# Values estimated by a neural network for possibly hypothetical materials

1. strontium chromate(VI) in #12: ML-HSE06 hybrid DFT εs 7.3
2. LaScO3/KxNa1−xSbO3 (x = 0.5) heterojunction, strained to KNbO3 (001): an ML model of a dielectric-dependent hybrid + spin-orbit coupling (remark: this method failed a lab check) conduction band lineup (K0.5Na0.5SbO3 measured from LaScO3) -4.04 eV